ML estimates for real and hypothetical materials (not calculations):

Crystal & Space group & Theory & Remark & Result \\
\hline
amorphous tantalum titanium phosphorus oxide (Ta$_{0.4}$Ti$_{0.38}$P$_{0.22}$O$_{2.31}$) & - & ML-r2SCAN with HSE06's shift & a learned potential made the glass; this method failed a lab check & estimated Tauc gap 4.31 eV \\
cubic Fe$_3$AsAg$_4$ & P$\bar{4}$3m & ML-r2SCAN+rVV10 & - & formation enthalpy 0.22 eV per atom \\
monoclinic ZnAuF$_6$ & P2$_1$/c & ML-r²SCAN & - & hole mass 5.5 m_e \\
monoclinic Ga$_3$S$_7$ & Cm & ML-HSE & - & optical dielectric constant 5.08 \\